Output of a DFT surrogate for materials that may not exist (not simulated directly):

* WSSe monolayer (S side down)/Ti$_{2}$CCl$_{2}$ interface: ML-r2SCAN+rVV10 ideal work of separation (unrelaxed) 0.29 J m⁻²
* platinum ditelluride monolayer/palladium(110) interface: ML-r2SCAN+rVV10 ideal work of separation (unrelaxed) 2.11 J m⁻²
* monolayer SnSe2 on CoSi2(111): ML-r2SCAN+rVV10 ideal work of separation (unrelaxed) 1.18 J m⁻²
* monolayer WSi2N4 on Re(0001): ML-r2SCAN+rVV10 ideal work of separation (unrelaxed) 0.48 J m⁻²